Estimated by a model fitted to DFT

Pm-3m ThRh3(111) on a Pm-3m Pd3Sn(111) substrate | surrogate r2SCAN+rVV10 | W_sep: 3.61 J/m²